Surrogate-model predictions

Cu2MgSiS4(010)/cubic CdSe(110) interface
functional: estimated r2SCAN+rVV10
work of separation: 0.55 J/m²